{"compound": "Ge22H20Mn2N4O12P2", "space_group": "P-1, #2", "method": "ML-r2SCAN+rVV10", "largest on-site spin moment (sphere-integrated) [μB]": 3.9}
{"compound": "MnNi5Pt6", "space_group": "Cmmm, #65", "method": "ML-DFT-r2SCAN", "largest on-site spin moment (sphere-integrated) [μB]": 3.9}
{"compound": "MoCrB2", "space_group": "I-4m2, #119", "method": "ML-DFT-r2SCAN", "largest on-site spin moment (sphere-integrated) [μB]": 1.4}
{"compound": "W2Co3AuGe4", "space_group": "P-4m2, #115", "method": "ML-DFT-r2SCAN", "largest on-site spin moment (sphere-integrated) [μB]": 0.7}
{"compound": "Ni2BeS3", "space_group": "P-3m1", "method": "ML-r2SCAN+rVV10", "largest on-site spin moment (sphere-integrated) [μB]": 1.2}
{"compound": "MnPt8Sn2", "space_group": "Immm", "method": "ML-DFT-r2SCAN", "largest on-site spin moment (sphere-integrated) [μB]": 4.1}
{"compound": "Sr2Co2Ge2N", "space_group": "C2/m, #12", "method": "ML-DFT-r2SCAN", "largest on-site spin moment (sphere-integrated) [μB]": 1.2}
{"compound": "Fe2RuIr", "space_group": "Cmcm, #63", "method": "ML-DFT-r2SCAN", "largest on-site spin moment (sphere-integrated) [μB]": 3.0}
{"compound": "Ir2VIn", "space_group": "P4/mmm, #123", "method": "ML-DFT-r2SCAN", "largest on-site spin moment (sphere-integrated) [μB]": 0.7}
{"compound": "Mn3Cu3Ag3BSe7", "space_group": "Cm, #8", "method": "ML-DFT-r2SCAN", "largest on-site spin moment (sphere-integrated) [μB]": 4.1}
{"compound": "RbCoH3", "space_group": "P63/mmc, #194", "method": "ML-DFT-r2SCAN", "largest on-site spin moment (sphere-integrated) [μB]": 1.0}
{"compound": "Ti5Ir2Zn4", "space_group": "Pbam, #55", "method": "ML-DFT-r2SCAN", "largest on-site spin moment (sphere-integrated) [μB]": 0.5}